Learned estimates of DFT results for known or invented materials.

When the (11-22) surface of NaLaCd2Te2S2 (P-3m1) is calculated with ML-r2SCAN+rVV10, the surface energy is 0.50 J m⁻². We ran ML-r2SCAN+rVV10 on a (100) slab of Ba7Sn8Te16Zr (C2/m, no. 12) and found that its surface energy is 0.36 J m⁻². When a (11-20) slab of K2O6SiTe (R3, no. 146) is calculated with ML-r2SCAN, the surface energy is 0.66 J m⁻². We ran ML-r2SCAN on a (10-1) slab of CRh2Y6 (P2_1/c, no. 14) and found that its surface energy is 1.13 J m⁻². We ran ML-r2SCAN+rVV10 on the (100) surface of PbBr2 (Pnma) and found that its surface energy is 0.29 J m⁻². When a (114) slab of GaMn2Po (I4/mmm, no. 139) is calculated with ML-r2SCAN, the surface energy is 0.31 J m⁻². We ran ML-r2SCAN on a (110) slab of Ir3MoZr4 (I4/mmm, no. 139) and found that its surface energy is 2.14 J m⁻². We ran ML-r2SCAN on a (010) slab of Ca3Ga3Ni (C2/m, no. 12) and found that its surface energy is 0.90 J m⁻². We ran ML-r2SCAN on the (010) surface of LaPd2Al10 (Fmmm) and found that its surface energy is 1.08 J m⁻². We ran ML-r2SCAN on a (01-12) slab of Hg4Y (R-3m, no. 166) and found that its surface energy is 0.51 J m⁻². We ran ML-r2SCAN on a (100) slab of AsMnNaO5 (Pna2_1, no. 33) and found that its surface energy is 0.90 J m⁻². We ran ML-r2SCAN on a (212) slab of AlCrPt2 (P4/mmm, no. 123) and found that its surface energy is 1.88 J m⁻². When the (10-10) surface of MgAu4Zn6 (P-6m2) is calculated with ML-r2SCAN, the surface energy is 0.86 J m⁻². We ran ML-r2SCAN+rVV10 on a (10-1) slab of Co3CrP4 (Pm, no. 6) and found that its surface energy is 1.76 J m⁻². We ran ML-r2SCAN on a (110) slab of ORb2S2Zn2 (C2/m, no. 12) and found that its surface energy is 0.34 J m⁻². We ran ML-r2SCAN on a (02-21) slab of Ge3La4S12 (R3c, no. 161) and found that its surface energy is 0.56 J m⁻².